compound & space group & case & method & remark & result \\
\hline
ScHf2FeIr2Al2 & P-4m2 & - & ML-r²SCAN & - & plasma frequency 2.61 eV \\
PdMo7Se16 & P1 & - & ML-HSE06 & - & predicted electronic band gap 0.38 eV \\
SnIn4Ho3P3N2 & Cmmm & (151) face & ML-r2SCAN+rVV10 & - & surface formation energy 0.81 J m⁻² \\
Cu2RbO2 & Pnma & (010) face & ML-r²SCAN & - & IP 3.03 eV \\
C14H12F12I2N2 & P-1 & - & ML-r2SCAN+rVV10 & - & electron effective mass 5.3 m₀ \\
Zn2As2O7 (zinc pyroarsenate) & C2/c & substitutional silicon on the arsenic site & ML-r2SCAN with HSE06 band edges & further charges may be stable & acceptor ionization energy (0/-) 1.27 eV \\
CdSiP2 (cadmium silicon phosphide) & I-42d & substitutional cerium on the cadmium site, at the allowed chemical potentials that minimize its formation energy & ML-r2SCAN with HSE06 band edges & further charges may be stable & formation energy with the Fermi level at midgap 1.80 eV \\
Mg0.75Hg0.25Se/GaSb interface on InP(110) & - & - & ML-HSE06 + spin-orbit coupling & this method failed a lab check & conduction band lineup (GaSb measured from Hg0.25Mg0.75Se) 0.40 eV \\
HfTiFe3Si & R3m & (10-17) surface & ML-r²SCAN & - & surface formation energy 2.61 J m⁻² \\
Zn4AuSc2Si3 & P-4m2 & Si–Zn antisite pair, charge: 0 & ML-r²SCAN & - & energy cost of swapping two nearby atoms -0.15 eV \\
ThRh3Au2 & Cmmm & - & ML-r²SCAN & - & plasma frequency 4.06 eV \\
double-layer CaPSe3 & - & - & ML-r2SCAN+rVV10 & this method failed a lab check & W_sep 0.215 J m⁻² \\
La10NbTi8AlGd10O50 & P-1 & - & ML-HSE06 & - & predicted electronic band gap 4.45 eV \\
Be3YSrAsO8 & Cmcm & - & ML-r²SCAN & - & electron effective mass 0.63 m₀ \\
V2PaRbO8 & P-3m1 & - & ML-r²SCAN & without LO-TO splitting & highest Γ-point phonon frequency 1011 1/cm \\
Ir4Au5In & P-1 & - & ML-r²SCAN & - & plasma frequency 3.93 eV \\
TiPb2O6 & Aea2 & - & ML-HSE06 & without LO-TO splitting & highest Γ-point phonon frequency 743 1/cm \\
Rb2In3Ni2Se9 & P63/mmc & - & ML-r²SCAN & - & G 11.3 GPa \\
CuTl2Br4 & P4/mmm & - & ML-r2SCAN+U+rVV10 & - & predicted electronic band gap 0.84 eV \\
Hf (hafnium) & P6_3/mmc & dilute limit of Zn doping & ML-r²SCAN & - & enthalpy of solution from the pure element 0.03 eV \\
amorphous Zr73Nb27 oxide & - & - & ML-r2SCAN+rVV10 & a learned potential made the glass & dens. 5.31 g cm⁻³ \\
Ga0.875Al0.125Sb/Ga0.1875Al0.8125Sb interface on GaSb(001) & - & - & ML-HSE06 + spin-orbit coupling & this method failed a lab check & conduction band lineup (Al0.8125Ga0.1875Sb measured from Al0.125Ga0.875Sb) 0.36 eV \\
Hf6N5 & C2/m & (10-1) face & ML-r²SCAN & - & work function 2.69 eV \\
ZnPtRhMn & F-43m & (110) face & ML-r²SCAN & - & E_ads(H) from r2SCAN -0.69 eV \\
GaSi2 & Cmmm & (131) surface & an ML model of the study of adsorption in HSE06+D4 (starting from r2SCAN's structures) & - & ΔE_ads of O (HSE06-D4) -1.08 eV \\
Ti2GaC(0001)/La2O2S(0001), fit 2 & - & - & ML-r2SCAN+rVV10 with HSE06 band edges & this method failed a lab check & Ec − EF at the interface 0.48 eV \\
ScGeNbO6 & Pbcn & - & ML-r2SCAN+rVV10 & - & G 98 GPa \\
Al–Ge–Sb metallic glass (73 at.% Al, 15 at.% Ge and 12 at.% Sb) & - & - & ML-r2SCAN+D3 & a learned potential made the glass & ΔEf -0.79 eV atom⁻¹ \\
Zn2SnAs3 & Cc & - & ML-r2SCAN+rVV10 & - & plasma frequency 3.26 eV \\
C13H13BrOTe & P-1 & - & ML-HSE06 & - & predicted electronic band gap 3.41 eV \\
amorphous SiO2/HfO2 with an oxide layer of Ra, at 10.9×10¹⁴ cations/cm² & - & - & ML-r²SCAN & a learned potential made the glass; this method failed a lab check; the HfO2 is largely crystalline & threshold voltage shift -1.120 V \\
MnPd5Zn4 & Cmmm & (010) face & ML-RPBE & - & RPBE adsorption energy of H 0.00 eV \\